Cd1 Cu1 Hg1 In1 S4 [I-4, no. 82]; ML-r2SCAN+rVV10; CBM effective mass: 0.085 m₀
aluminum vanadium gallium oxide (AlV2GaO6) [R-3c, no. 167]; ML-r2SCAN, without spin-orbit coupling, over all directions; CBM effective mass: 9.3 m₀
Ca1 Fe1 Ge1 Hg1 La1 O7 [P-1, no. 2]; ML-r2SCAN; CBM effective mass: 1.01 m₀
K2 O3 S2 [P21/c, no. 14]; ML-r2SCAN; CBM effective mass: 4.1 m₀
As5 N5 O28 Tl2 [F-43m, no. 216]; ML-r2SCAN+rVV10; CBM effective mass: 0.67 m₀
cesium manganese oxide (Cs2MnO3) [Cmcm, no. 63]; ML-r2SCAN+rVV10; CBM effective mass: 5.2 m₀
barium tin tantalum oxide (Ba3SnTa2O9) [P-3m1, no. 164]; ML-r2SCAN; CBM effective mass: 1.43 m₀
Ca2MgV2O8·2H2O [P-1, no. 2]; ML-r2SCAN+U; CBM effective mass: 6.6 m₀